Machine-learning estimates, not calculations

compound	symmetry	system	method	remark	result
cubic indium phosphide	F-43m, cubic	Cr interstitial complexed with a Se atom occupying a P lattice site	surrogate DFT-HSE06	-	E_bind (positive means attraction) for (Se_P–Cr_i)[+] from Se_P[+] + Cr_i[0] 0.11 eV
carbon	Fd-3m, cubic	N interstitial complexed with a substitutional vanadium dopant	ML-predicted DFT-HSE06	-	E_bind (positive means attraction) for Fermi energy at the conduction band edge 1.05 eV
silicon-I	-	H interstitial complexed with the Fe interstitial	estimated DFT-HSE06	-	E_bind (positive means attraction) for neutral defects 1.61 eV
wurtzite AlN	P63mc	As on N's site next to As on N's site	ML-estimated DFT-HSE06	-	E_bind (positive means attraction) for (As_N–As_N)[0] from As_N[0] + As_N[0] 0.03 eV
monoclinic hafnium oxide	P2_1/c, monoclinic	Se atom occupying an O lattice site complexed with an In atom occupying a Hf lattice site	ML-estimated DFT-HSE06	-	E_bind (positive means attraction) for (In_Hf–Se_O)[-] from In_Hf[-] + Se_O[0] 0.56 eV
tetragonal zirconia	P4_2/nmc, tetragonal	Co hopping between interstitial positions, charge state 0	estimated DFT-r2SCAN	-	migration barrier 1.27 eV
α-quartz silica	P3_221, trigonal	Cu interstitial complexed with a Zn atom occupying a Si lattice site	surrogate DFT-HSE06	-	E_bind (positive means attraction) for (Zn_Si–Cu_i)[3-] from Zn_Si[2-] + Cu_i[-] -0.28 eV
4H-silicon carbide	-	O interstitial complexed with a Co atom occupying a C lattice site	surrogate DFT-HSE06	shallow levels aren't counted	(3+/+) defect level below the bottom of the conduction band 2.78 eV